Estimates for ideal, clean interfaces

crystal, functional, remark, work of separation [J/m2]
orthorhombic CuSe2(101) on a trigonal HfS2(0001) substrate, estimated r2SCAN+rVV10, this method failed a lab check: work of separation, 0.3